Neither calculated nor measured, every value below is a machine-learned model's estimate of what the named method would find. Some random noise has been added.

The estimated r²SCAN data give the segregation energy (dopant energy at the best interface site minus that inside the semiconductor) for an interface between YSi and Ge (100) containing the S_Ge substitutional defect (remark: an idealized interface) as -3.26 eV.
Within estimated r²SCAN, the segregation energy per atom (most stable interface position minus a position inside the semiconductor) for Mg occupying one Si site where Ag3Sb meets Si (111) (remark: an idealized interface) comes to -2.06 eV.
In the estimated r²SCAN description of the PdGe/Ge (100) heterointerface hosting a single Ru interstitial (remark: an idealized interface), the minimum segregation energy (interface minus semiconductor interior, at the most favourable site) is -2.4 eV.
The short answer is that the estimated r²SCAN interfacial segregation energy for the Be-on-Si substitution at the PtGe/Si (100) interface (remark: an idealized interface) is about -1.7 eV.
If you need the relaxed interfacial work of separation for the Pt (111)/SiO2 (001) (α-cristobalite type) stack with Cl impurities at 6.3e14 cm⁻² between the layers (remark: not checked against measurements), estimated r²SCAN gives about 0.6 J m-2.
In the estimated HSE06 description of a substitutional Pd impurity at the Si site neighboring interstitial Al in zinc-blende Si0.5Ge0.5 (ordered mixed crystal), the E_bind for neutral defects (positive = bound) is about 2.1 eV.
Within the estimated HSE06 approximation, the Eb (neutral pair from neutral constituents, energy cost of separating the pair) for a defect pair of a vanadium interstitial and a substitutional Ru dopant in Si-I takes the value about 1.86 eV.
With estimated r²SCAN, the segregation energy (negative when the best interface site is more stable than a site inside the semiconductor) for Sn at a site normally held by Si at the interface between RhSi (FeSi type) and Si (100) (remark: an idealized interface) is -0.8 eV.
Checked the estimated r2SCAN+rVV10 work of separation (relaxed separated slabs minus the joined interface, per unit area, with the impurity on its preferred side) for the Pt (001)/rock salt-structured LiCl (001) interface after the addition of C at a dose of 1.2e15 cm^-2 (remark: this method failed a lab check: a work of adhesion's change between two substrates) and got 0.40 J m-2.
System: a single Pd interstitial at the NbGe2/SiGe (110) interface (remark: an idealized interface); functional: estimated r²SCAN; dopant segregation energy: -1.2 eV.
For the energy of segregation (dopant at the optimal interface site minus dopant in the semiconductor) of one Co atom in an interstitial position at the interface of Sr (fcc) on Si (110) (remark: an idealized interface), estimated r²SCAN yields about -1.84 eV.
The short answer is that the estimated HSE06 binding energy (positive if they attract) (between neutral defects) for an O-site vacancy neighboring Y-site C (V_O–C_Y) in cubic Y2O3 (Ia-3, #206) is 2.2 eV.
